# room-temperature ML-estimated elastic stiffness constant C12 for Ga0.8Co6.32Cr0.6864V0.1936
value = '110 GPa'

Ba3Al2Fe3Si3O15 datasheet
ML-estimated elastic constant C12 (typ.): 98 GPa